At the ML-r²SCAN+rVV10 level, amorphous Ge9S91 (remark: a learned potential made the glass) shows a density of 2.19 g/cm³.
According to ML-r²SCAN+U, CrSbMoO5F4 (C2/c) (remark: without LO-TO splitting) has a highest zone-center phonon of 937 cm-1.